Surrogate-model predictions

Crystal	Functional	Remark	Result
Li (110)/TaN-terminated tungsten carbide-structured TaN (10−11) stack	estimated r²SCAN+rVV10	this method has passed no lab check, and failed one on pairs that react	work of separation (WoS) 2.34 J/m2
orthorhombic LaCrO3 (100)/perovskite YScO3 (001)	estimated r²SCAN+rVV10	-	work of interfacial separation 3.39 J/m2
hexagonal YCu5 (0001)/CsCl-type TmTl (111)	estimated r²SCAN+rVV10	-	work of interfacial separation 2.64 J/m2
CuZn (110)/MoSi-terminated Mo3Si (001) stack	estimated r²SCAN+rVV10	this method has passed no lab check, and failed one on pairs that react	work of separation (WoS) 3.18 J/m2
P21/m TaS3(10-2) on Fm-3m PrH2(111)	estimated r²SCAN+rVV10	-	work of interfacial separation 1.29 J/m2
cubic TiW (110) [bcc (110)]/rhombohedral CuInO2 (01-12)	estimated r²SCAN+rVV10	this method failed a lab check: work of separation	work of interfacial separation 3.12 J/m2
hexagonal Nb2GaC (0001)/cubic MgAu (100)	estimated r²SCAN+rVV10	-	work of interfacial separation 3.29 J/m2
hexagonal Co (0001)/rhombohedral GaF3 (11-20)	estimated r²SCAN+rVV10	this method failed a lab check: work of separation	work of interfacial separation 0.67 J/m2
tetragonal Ta2B (101)/trigonal Co2AlSi2 (01-11)	estimated r²SCAN+rVV10	-	work of interfacial separation 4.01 J/m2
tetragonal V5Si3 (100)/L10 NbIr (100)	estimated r²SCAN+rVV10	-	work of interfacial separation 5.38 J/m2
hexagonal WSe2 (0001)/monoclinic XeF4 (10-2)	estimated r²SCAN+rVV10	-	work of interfacial separation 0.2 J/m2
hexagonal MnSb (10-10)/orthorhombic Ag2SO4 (011)	estimated r²SCAN+rVV10	this method failed a lab check: work of separation	work of interfacial separation 0.99 J/m2
C15 ScNi2 (110)/cubic LaPb3 (110)	estimated r²SCAN+rVV10	-	work of interfacial separation 2.57 J/m2
cubic Sc3InN (100)/C15 YNi2 (100)	estimated r²SCAN+rVV10	-	work of interfacial separation 2.7 J/m2
cubic Na2Se (110)/orthorhombic Ca2SnO4 (101)	estimated r²SCAN+rVV10	-	work of interfacial separation 0.85 J/m2
P4/mmm FePt(001) on Pnma Bi2S3(100)	estimated r²SCAN+rVV10	this method failed a lab check: work of separation	work of interfacial separation 2.14 J/m2
fcc Ag (111)/orthorhombic Y4C5 (010)	estimated r²SCAN+rVV10	-	work of interfacial separation 1.87 J/m2
P-6m2 WN(10-10) on Pm-3m NdZn(100)	estimated r²SCAN+rVV10	-	work of interfacial separation 2.8 J/m2
hexagonal CaAgAs (0001)/trigonal CaZn2P2 (0001)	estimated r²SCAN+rVV10	-	work of interfacial separation 0.76 J/m2
Cmcm YSi(001) on Pn-3m Cu2O(111)	estimated r²SCAN+rVV10	this method failed a lab check: work of separation	work of interfacial separation 2.37 J/m2
cubic PtAl (111)/hexagonal LiPd (0001)	estimated r²SCAN+rVV10	-	work of interfacial separation 2.79 J/m2
trigonal Co2AlSi2 (0001)/TiSi2 (021) [Cmcm]	estimated r²SCAN+rVV10	-	work of interfacial separation 2.79 J/m2
hexagonal ScB2 (10-11)/hexagonal Tb (0001)	estimated r²SCAN+rVV10	-	work of interfacial separation 2.89 J/m2
L12 ThRh3 (100)/anti-Ruddlesden-Popper Ca4P2O (001)	estimated r²SCAN+rVV10	this method failed a lab check: work of separation	work of interfacial separation 2.6 J/m2
R-3m Bi2Te3(0001) on R-3m NaErS2(0001)	estimated r²SCAN+rVV10	-	work of interfacial separation 0.26 J/m2
hexagonal YCu5 (10-10)/cubic SrCl2 (110)	estimated r²SCAN+rVV10	this method failed a lab check: work of separation	work of interfacial separation 0.86 J/m2
hexagonal Nb3Se4 (11-20)/tetragonal BaTe2 (100)	estimated r²SCAN+rVV10	this method failed a lab check: work of separation	work of interfacial separation 0.66 J/m2
cubic Mo3Ga (110)/orthorhombic Ca2SiO4 (100)	estimated r²SCAN+rVV10	this method failed a lab check: work of separation	work of interfacial separation 1.85 J/m2
rhombohedral Bi4Se3 (0001)/monoclinic V2O5 (001)	estimated r²SCAN+rVV10	this method failed a lab check: work of separation	work of interfacial separation 0.5 J/m2
tetragonal Sn (100)/fcc Co (111)	estimated r²SCAN+rVV10	-	work of interfacial separation 2.75 J/m2
trigonal Ni2In3 (10-10)/trigonal SrMg2As2 (0001)	estimated r²SCAN+rVV10	this method failed a lab check: work of separation	work of interfacial separation 1.32 J/m2
orthorhombic Ag3PS4 (010)/trigonal Sm2O2S (0001)	estimated r²SCAN+rVV10	-	work of interfacial separation 0.59 J/m2